Predictions of a model fitted to DFT for real and hypothetical materials (not first-principles results):

Calculations on Na(110) in contact with IrSi(010) (MnP type) with ML-r²SCAN+rVV10 (remark: this method failed a lab check) yield a reversible work per unit area to separate the interface into two free surfaces of 1.81 J m⁻². With ML-r²SCAN+rVV10, we obtain for Au(111) in contact with LiF(001) (rock salt type) (remark: this method failed a lab check) a reversible work per unit area to separate the interface into two free surfaces of 0.40 J m⁻². Calculations on Cd(0001) on WB(110) (α-MoB structure) with ML-r²SCAN+rVV10 (remark: this method failed a lab check) yield a reversible work per unit area to separate the interface into two free surfaces of 1.62 J m⁻². With ML-r²SCAN+rVV10, we obtain for Rh(001) in contact with Ta2C(01−12) (anti-CdI2 type) (remark: this method failed a lab check) a reversible work per unit area to separate the interface into two free surfaces of 5.06 J m⁻². With ML-r²SCAN+rVV10, we obtain for Al3Sc(111) in contact with SiO2(100) (rutile structure) (remark: this method failed a lab check) a reversible work per unit area to separate the interface into two free surfaces of 0.32 J m⁻². With ML-r²SCAN+rVV10, we obtain for Ni(001) on MoO2(010) (tugarinovite structure) (remark: this method failed a lab check) a reversible work per unit area to separate the interface into two free surfaces of 2.27 J m⁻². With ML-r²SCAN+rVV10, we obtain for Au(111) in contact with Ti-ended Ti3SiC2(0001) (312 MAX type) (remark: this method failed a lab check) a reversible work per unit area to separate the interface into two free surfaces of 4.34 J m⁻². With ML-r²SCAN+rVV10, we obtain for Cu(111) in contact with Ta3N5(011) (pseudobrookite type) (remark: this method failed a lab check) a reversible work per unit area to separate the interface into two free surfaces of 1.43 J m⁻².